Neural-network predictions:

Calculations on Mg3Mn3(TeO6)(PO4)2 (space group P321) with ML-hybrid DFT (HSE06) yield an optical dielectric constant of 2.90. Calculations on Al$_{6}$SmCaO$_{12}$ (space group P1, #1) with ML-DFT (r2SCAN) yield an optical dielectric constant of 3.83. Calculations on InSbSe$_{3}$ (space group P2$_{1}$/m, #11) with ML-r²SCAN and r²SCAN+rVV10 yield an optical dielectric constant of 11.8. With ML-hybrid DFT (HSE06), we obtain for Lu3TiO7 (space group P21/m) an optical dielectric constant of 4.61.